According to ML-r2SCAN, the (100) surface of orthorhombic BaRhO3 (Pnma, no. 62) has an E_surf of 0.90 J/m². At the ML-r2SCAN level, PbMgS2 (Cmc21) shows an incompressibility of 43.7 GPa. According to ML-HSE06, Cd(BrO3)F (P212121) has a static dielectric constant of 7.2. According to an ML model of a learned potential, amorphous As32Be13Si7Se48 has a density of 3.89 g/cm^3.